Estimated by a model fitted to DFT

We ran ML-estimated HSE06 on $\mathrm{Y_{C}}$-$\mathrm{Cl_{i}}$ in 3C-carborundum in F$\bar{4}$3m, #216 and found that its binding energy of the complex for $\mathrm{Y_{C}}^{×}$ + $\mathrm{Cl_{i}}^{•}$ → ($\mathrm{Y_{C}}$–$\mathrm{Cl_{i}}$)$^{•}$ (isolated defects minus complex) is 1.22 eV. When Cu on Ti's site next to P on Ti's site in rutile TiO2 in P42/mnm is calculated with ML-HSE06 (remark: shallow levels aren't counted), the charge-state transition level (2-/4-) referenced to the VBM is 3.22 eV.